Estimated by a model fitted to DFT

With ML-HSE06, we obtain for a nearest-neighbor pair of Na at a Zr site and a Ba_Zr substitution in monoclinic ZrO2 (remark: shallow levels aren't counted) a (-3/-5) level measured from the valence band maximum of 2.56 eV. Calculations on interstitial Fe diffusion in Si3N4 (P63/m) (β-phase, charge +2) with ML-predicted r2SCAN yield a hopping barrier for long-range diffusion of 0.37 eV. Calculations on a selenium atom occupying an oxygen site paired with silicon replacing a gallium atom in β-Ga2O3 with estimated HSE06 (remark: shallow levels aren't counted) yield a ε(+6/+5) above the valence band maximum of 0.05 eV. With estimated HSE06, we obtain for vacancy-mediated Be_Hf (V_Hf partner) in charge state -6 in monoclinic HfO2 a diffusion barrier of 1.86 eV. With surrogate r2SCAN, we obtain for Ga on interstitial sites in the +3 charge state in BeO (wurtzite) a migration barrier of 1.67 eV. Calculations on a nearest-neighbor pair of tungsten on the tin site and an oxygen atom occupying a tin site in rutile SnO2 with ML-estimated HSE06 (remark: shallow levels aren't counted) yield a charge transition level (+3/+2) below the conduction band minimum of 2.44 eV. Calculations on a complex of a S atom occupying an O site and Zr in place of one Zn atom in B4 ZnO with ML-predicted HSE06 yield a binding energy, neutral complex from neutral partners of -0.23 eV. With ML-estimated HSE06, we obtain for one O atom in place of a host Ga atom and Cd on the Zn sublattice side by side in InGaZnO4 (P2/m) (an ordered alloy) a fixed-charge binding energy for Cd_Zn(0) + O_Ga(-1) → Cd_Zn–O_Ga(-1) of 0.35 eV. Calculations on the Ge_Mo-O_S pair in bulk 2H-MoS2 with surrogate HSE06 yield a binding energy of the neutral pair of 0.12 eV. With ML-predicted HSE06, we obtain for the W_Al substitutional defect with the Co_i defect as its nearest neighbour in wurtzite AlN (P63mc) (remark: shallow levels aren't counted) a 0/-1 level below the conduction band minimum of 0.94 eV. With estimated HSE06, we obtain for the nearest-neighbour configuration of C substituting for N and O at an interstitial site in wurtzite GaN a binding energy of the pair in charge state +3 of 2.72 eV. With ML-r2SCAN, we obtain for S atom at an interstitial site in charge state -2 in GaP (F-43m) (zinc-blende) a migration barrier of 1.15 eV. Calculations on Ge on Si's site next to P on Si's site in alpha-quartz SiO2 with ML-predicted HSE06 (remark: shallow levels aren't counted) yield a +1/-1 level, VBM-referenced of 5.52 eV. With ML-HSE06, we obtain for the Cl_S-Ge_W pair in 2H-WS2 (remark: shallow levels aren't counted) a thermodynamic 0/-1 level above the valence band of 0.11 eV. Calculations on the nearest-neighbour configuration of substitutional Ca on the Zr site and one P atom in place of a host Zr atom in Hf0.5Zr0.5O2 in hafnia's polar orthorhombic form, with Hf and Zr in alternate (001) planes with ML-estimated HSE06 yield a binding energy of the pair in charge state -3 of 0.1 eV. With surrogate HSE06, we obtain for the nearest-neighbour pair of the Sb_B substitutional defect and the As vacancy in zinc-blende BAs (remark: shallow levels aren't counted) a 0/-1 transition level relative to the CBM (downward) of 0.32 eV. Calculations on vacancy-assisted Si on As sites (with V_As) in charge state -1 in AlAs (zinc-blende) with surrogate r2SCAN yield a kinetic barrier to long-range diffusion of 2.53 eV. Calculations on Sb on the C site beside N replacing a C atom in C (Fd-3m) with ML-predicted HSE06 yield a complex binding energy, N_C(+1) + Sb_C(+1) → N_C–Sb_C(+2) of -0.23 eV. Calculations on a complex of an Ag_Si substitution and La at a C site in 3C-SiC (F-43m) with estimated HSE06 yield a binding energy at E_F = the valence band's top of 2.67 eV. Calculations on Na_Ti bound to a nearest-neighbour Ti vacancy in rock-salt TiC with surrogate r2SCAN yield a rate-limiting migration barrier of 4.78 eV. With ML-estimated HSE06, we obtain for interstitial Cu next to interstitial F in cubic In2O3 a stabilization energy of the pair in Cu_i(+2) + F_i(0) → Cu_i–F_i(+2) of 0.64 eV. With estimated r2SCAN, we obtain for the -1 state of Co interstitial in Si (diamond-cubic) a migration barrier of 0.35 eV. With estimated HSE06, we obtain for a complex of Ti at a Ge site and an extra, interstitial Mn atom in rutile GeO2 (remark: shallow levels aren't counted) a transition level above valence band (+2/+1) of 2.37 eV. With ML-predicted r2SCAN, we obtain for Al-site Na with an adjacent Al vacancy with charge -5 in Al2O3 (R-3c) (corundum) a long-range migration barrier of 2.57 eV.